Machine-learning estimates, not calculations

## hexagonal BN, diffusion of interstitial rhenium, triply positive
estimated r²SCAN results
migration barrier: 0.86 eV

## rock-salt MgO, diffusion of interstitial helium, doubly positive
estimated r²SCAN results
migration barrier: 1.21 eV